# Values estimated by a neural network for known or invented materials (not first-principles results)

1. junction between KTa0.5Sb0.5O3 and Ba0.5Pb0.5HfO3 on BaZrO3(001): an ML model of a dielectric-dependent hybrid+SOC (remark: this method failed a lab check) CBM of Ba0.5Pb0.5HfO3 relative to KTa0.5Sb0.5O3 0.93 eV
2. Nb in P63/mmc, dilute Zr solute: ML-r²SCAN E_sol relative to the pure solute element 0.29 eV